According to ML-r²SCAN, orthorhombic Sc₈B₁₁ [#44] has an ε_2^inter(0.75 eV) of 23.8.
At the ML-r²SCAN level, tetragonal Sc₂Cu₆As₅ [#139] shows an ε_2^inter(0.75 eV) of 32.8.
At the ML-r²SCAN level, orthorhombic Hf₂Nb₅AgGe₉Ru₃ [#63] shows an ε_2^inter(0.75 eV) of 41.6.
At the ML-r²SCAN level, tetragonal CaAg₈As₄ [#87] shows an ε_2^inter(0.75 eV) of 16.1.
According to ML-r²SCAN, Mg6Nb4Ge3Rh2 [P1] has an ε_2^inter(0.75 eV) of 31.5.
At the ML-r²SCAN level, tetragonal Y₂PdCd₃Al₄ [#115] shows an ε_2^inter(0.75 eV) of 34.0.
According to ML-r²SCAN, tetragonal Ca₅Li₂Zn [#140] has an ε_2^inter(0.75 eV) of 41.6.
According to ML-r²SCAN, MgNb2Ru5B2 [Cmmm] has an ε_2^inter(0.75 eV) of 28.0.
According to ML-r²SCAN, tetragonal V₃CoRu₂ [#123] has an ε_2^inter(0.75 eV) of 50.4.
According to ML-r²SCAN, orthorhombic Y₂In₂Sn₂GeRh [#71] has an ε_2^inter(0.75 eV) of 45.4.
At the ML-r²SCAN level, orthorhombic Ac₃C₄ [#71] shows an ε_2^inter(0.75 eV) of 24.2.
According to ML-r²SCAN+rVV10, tetragonal Ag₂SbGeTe₄ [#121] has an ε_2^inter(0.75 eV) of 8.1.
At the ML-r²SCAN+rVV10 level, trigonal AuSi₂ [#164] shows an ε_2^inter(0.75 eV) of 7.7.
According to ML-r²SCAN, rhombohedral Mg₄Pd₃Mn [#166] has an ε_2^inter(0.75 eV) of 42.0.
At the ML-r²SCAN level, rhombohedral Y₈GaSe₄S₃ [#166] shows an ε_2^inter(0.75 eV) of 25.3.
At the ML-r²SCAN level, tetragonal BaAgInSn₂ [#107] shows an ε_2^inter(0.75 eV) of 32.1.